Compound & Space group & Case & Method & Remark & Result \\
\hline
InP/Si0.03125Ge0.96875 on Ge(001) & - & - & ML-HSE06 + SOC & this method failed a lab check & electron barrier from the first layer into the second 0.08 eV \\
rhombohedral MgB9N(0001)/rhombohedral NaYS2(10-14) heterostructure, lattice match 2 & - & - & ML-r2SCAN+rVV10 with HSE06 band edges & - & valence offset (film less substrate) 1.34 eV \\
glassy TiTaHfOx (Ti:Ta:Hf = 46:46:8) & - & - & ML-r2SCAN+rVV10 & a learned potential made the glass & density 6.32 g/cm³ \\
Cd2Ge2As3P & C2 & (001) surface, from the bulk band edges & ML-r2SCAN+rVV10 & - & ionization potential 4.60 eV \\